Compound & Theory & Remark & W$_{sep}$ [J/m²] \\
\hline
lead selenide (110) (Fm-3m)/rubidium auride oxide (110) (Pm-3m) interface & ML-r²SCAN+rVV10 & this method failed a lab check & 0.7 \\